ML-r2SCAN+rVV10 predicts that the (100) facet of Ag₂BeSiS₄ [I4̄, no. 82] (from the bulk band edges) has an ionization energy of 6.68 eV. ML-HSE06 predicts that the (112̄0) facet of MnPdO₃ [R3c, no. 161] (from the bulk band edges) has an ionization energy of 6.91 eV. ML-HSE06 predicts that the (011̄2) facet of CaTiF₆ [R3̄, no. 148] (from the bulk band edges) has an ionization energy of 11.31 eV. ML-HSE06 predicts that the (10-2) surface of C17H14N4S [P21] (from the bulk band edges) has an ionization energy of 5.57 eV. ML-r2SCAN+rVV10 predicts that the (010) facet of TlInGa₄As₂Se₆ [P1̄, no. 2] (from the bulk band edges) has an ionization energy of 5.45 eV. ML-r²SCAN gives the (111̄) facet of Cu₂GeO₅ [C2/c, no. 15] (from the bulk band edges) an ionization energy of 7.17 eV. ML-r2SCAN+rVV10 gives the (001) facet of C₁₂H₃₆AgFI₁₂N₄ [P1̄, no. 2] (from the bulk band edges) an ionization energy of 5.27 eV. ML-HSE06 gives the (011) surface of CsUO2(SeO3)F [P21/c] (from the bulk band edges) an ionization energy of 7.73 eV. ML-r²SCAN predicts that the (101) facet of ThOTe [P4/nmm, no. 129] (from the bulk band edges) has an ionization energy of 4.70 eV. ML-HSE06 gives the (11̄0) facet of Ge₂₈H₂₈Cu₂I₂N₆S₂ [P1̄, no. 2] (from the bulk band edges) an ionization energy of 4.89 eV. ML-r²SCAN predicts that the (111̄) facet of Rb₂TeS₄ [C2, no. 5] (from the bulk band edges) has an ionization energy of 4.54 eV. ML-HSE06 predicts that the (010) facet of MgGa₄Se₇ [Pc, no. 7] (from the bulk band edges) has an ionization energy of 6.40 eV. ML-HSE06 gives the (100) facet of Na₂ZnCl₄ [Pnma, no. 62] (from the bulk band edges) an ionization energy of 8.37 eV. ML-HSE06 gives the (101̄0) facet of CaNp₄O₁₁ [P6₃22, no. 182] (from the bulk band edges) an ionization energy of 6.72 eV. ML-HSE06 predicts that the (101) surface of Sn2TeSe4 [I4/m] (from the bulk band edges) has an ionization energy of 5.87 eV. ML-r²SCAN predicts that the (101̄) facet of Cu₂P₇ [C2/m, no. 12] (from the bulk band edges) has an ionization energy of 5.02 eV. ML-r²SCAN predicts that the (11̄1) facet of K₂PdS₈O₂₆ [P1̄, no. 2] (from the bulk band edges) has an ionization energy of 7.57 eV. ML-HSE06 gives the (110) facet of Nd₂NiO₄ [Cmce, no. 64] (from the bulk band edges) (remark: 4f levels left out) an ionization energy of 3.99 eV. ML-r²SCAN gives the (100) surface of Ag2CaGeSe4 [Pmn21] (from the bulk band edges) an ionization energy of 5.53 eV. ML-r2SCAN+rVV10 predicts that the (110) facet of MgSO₄ [F4̄3m, no. 216] (from the bulk band edges) has an ionization energy of 8.91 eV. ML-HSE06 gives the (110) surface of LaVO4 [I41/amd] (from the bulk band edges) an ionization energy of 8.52 eV. ML-HSE06 gives the (010) facet of NaDyZnTe₃ [Cmcm, no. 63] (from the bulk band edges) (remark: 4f levels left out) an ionization energy of 4.19 eV. ML-r²SCAN predicts that the (011) facet of TiVO₄(NO₃) [Imm2, no. 44] (from the bulk band edges) has an ionization energy of 8.65 eV. ML-HSE06 predicts that the (011) facet of Sr₂BN₂F [Pnma, no. 62] (from the bulk band edges) has an ionization energy of 3.61 eV.